{"formula": "LaSeF", "sg": "I-42m", "xc": "ML-r2SCAN+rVV10", "66 component of the elastic stiffness tensor in Voigt notation [GPa]": 43.9}
{"formula": "Al4O3F5", "sg": "Cmcm, No. 63", "xc": "ML-r2SCAN+U", "66 component of the elastic stiffness tensor in Voigt notation [GPa]": 70.3}
{"formula": "La5Sc5Si6", "sg": "Amm2, No. 38", "xc": "ML-r2SCAN", "66 component of the elastic stiffness tensor in Voigt notation [GPa]": 56.7}
{"formula": "Nd2V5Ge4Ru6Pt5", "sg": "Immm, No. 71", "xc": "ML-r2SCAN", "66 component of the elastic stiffness tensor in Voigt notation [GPa]": 97.0}